# Output of a DFT surrogate

## RbClO4 (P63mc), Ag on Cl's site
ML-r2SCAN with HSE06 band edges results
remark: further charges may be stable
transition level above valence band (+1/0): 2.02 eV

## CaAg/Ge(100) Schottky junction
ML-r2SCAN with HSE06 band edges results
remark: this method failed a lab check
electron barrier: 0.26 eV